{"compound": "SrMnRuO5", "space_group": "C2", "method": "ML-r2SCAN meta-GGA", "hole eff. mass [mₑ]": 2.75}
{"compound": "monolayer BiOCl contacted by Ta(111)", "method": "ML-r²SCAN+rVV10 with HSE06 band edges", "remark": "this method failed a lab check", "n-type SBH [eV]": -0.59}